Values estimated by a neural network (not simulated directly).

formula, symmetry, case, method, remark, result
C12H19NO6, P21, -, ML-r2SCAN+rVV10, -, estimated band gap 4.71 eV
"SiO₂/HfO₂ (amorphous, oxide dipole layer with Pm/Lu = 75/25)", -, -, ML-r2SCAN, a learned potential made the glass; this method failed a lab check; the HfO2 is largely crystalline, threshold shift -0.476 V
tetragonal Y₂ScAs₂, P4/mbm, -, ML-r2SCAN, -, plasma frequency 2.09 eV
orthorhombic Ti₄Cr₂Si₅(010) surface, Ibam, -, an ML model of the study of adsorption in HSE06 (starting from r2SCAN's structures), -, adsorption energy of O by HSE06 -1.94 eV
rhombohedral CaSnF₆ (01-12)/monoclinic lanthanum disilicate (011) heterointerface, -, -, ML-r2SCAN+rVV10 with HSE06 band edges, -, valence offset (film less substrate) -4.28 eV
rhombohedral Na₂SiB₃, R-3m, V_B, ML-HSE06, further charges may be stable, transition level above valence band (0/-1) 1.67 eV
rhombohedral Mg₆GeSbPIr(11-20) surface, R3m, -, ML-r2SCAN, -, work function 3.44 eV
Ti₀.₅₅Mg₀.₂₄Hf₀.₂₁O₁.₇₆ glass, -, -, ML-r2SCAN, a learned potential made the glass, static dielectric constant 22.5
Ti13Nb3N16, Cm, (31-1) surface, ML-RPBE, -, adsorption energy of N by RPBE 0.30 eV
"silicon zirconium oxynitride glass (Zr/(Si+Zr) = 0.07, N/(N+O) = 0.59)", -, -, ML-r2SCAN, a learned potential made the glass, static dielectric constant 7.6
cubic YRh₃O₆, Ia-3, Rhᵢ, ML-HSE06, further charges may be stable, transition level above valence band (+1/0) 1.41 eV
Y₀.₅₅Ta₀.₄₅O₁.₉₅ glass, -, -, ML-r2SCAN with HSE06's shift, a learned potential made the glass; this method failed a lab check, estimated Tauc gap 5.01 eV
single-layer WSi₂N₄ in contact with zirconium (10-10), -, -, ML-r2SCAN+rVV10 with HSE06 band edges, this method failed a lab check, electron barrier 0.23 eV
Cu2PbSiTe2Se2, Fmm2, -, ML-r2SCAN, -, mean lattice thermal conductivity with one isotope of each element at 300 K by the Boltzmann equation in r2SCAN 0.84 W/(m K)
In₀.₅Zn₀.₂₈Sn₀.₁₁Zr₀.₁₁O₁.₄₇ glass, -, -, ML-r2SCAN, a learned potential made the glass, static dielectric constant 16.5
"orthorhombic Pd₂B (110)/cubic magnesium oxide (100), fit 2", -, -, ML-r2SCAN+rVV10 with HSE06 band edges, this method failed a lab check, electron barrier 3.66 eV
titanium aluminide (101) on niobium pentoxide (100), -, -, ML-r2SCAN+rVV10, this method failed a lab check, work of separation 2.74 J/m²
NaTaO3/KTa0.75Nb0.25O3 on SrTiO3(001), -, -, an ML model of a dielectric-dependent hybrid with spin–orbit coupling, this method failed a lab check, hole barrier from the first layer into the second -0.17 eV
orthorhombic Y₅Zn₇NiSn₆Au, Amm2, -, ML-r2SCAN, -, plasma frequency 2.87 eV
Hf₀.₈Te₀.₁₄Al₀.₀₆O₁.₉₇ glass, -, -, ML-r2SCAN with HSE06's shift, a learned potential made the glass; this method failed a lab check, estimated Tauc gap 4.44 eV
monoclinic Tl₆Ti₂O₆Se, C2/m, -, ML-r2SCANh, -, electronic permittivity 5.99
cubic dititanium carbide (100)/monoclinic AlGa₃N₄ (010) [wurtzite (11-20)] stack, -, -, ML-r2SCAN+rVV10, this method failed a lab check, work of separation 3.27 J/m²
tetragonal InGaSb₂, P-4m2, Sbᵢ, ML-r2SCAN with HSE06 band edges, further charges may be stable, transition level above valence band (0/-1) 0.44 eV
trigonal Tl₂ZrO₃, P31c, -, ML-GW (G0W0 from HSE06), -, estimated band gap 3.24 eV
MgIn2SnAs4, I-42m, "Ge on As's site, in the growth that favours it most", ML-r2SCAN+rVV10 with HSE06 band edges, further charges may be stable, formation energy with Fermi level in mid gap 1.29 eV
"silicon (001) covered by Nb₂Se₃, with interfacial W", -, -, ML-r2SCAN, -, interface energy 1.19 J/m²
orthorhombic Sc₃Ga₂, Cmce, "Scᵢ diffusion, path: the easiest", ML-r2SCAN on a learned potential's paths, -, migration barrier 0.37 eV
osmium (0001) on aluminum fluoride (10−10), -, -, ML-r2SCAN+rVV10, this method failed a lab check, work of separation 0.28 J/m²
monoclinic Na₃Sr₄LiRe₄Pb₄O₂₄, C2/m, -, ML-HSE06, -, estimated band gap 2.14 eV
Ca3IrAl3N2, P-62m, -, ML-r2SCAN, -, plasma frequency 3.10 eV
monoclinic Cs₃HS₂O₈, C2/m, -, ML-r2SCAN, -, energy of formation -1.87 eV/atom
rhombohedral K₂LiRh₃F₁₂, R-3m, -, ML-r2SCAN, -, mean lattice thermal conductivity with one isotope of each element at 300 K by the Boltzmann equation in r2SCAN 1.21 W/(m K)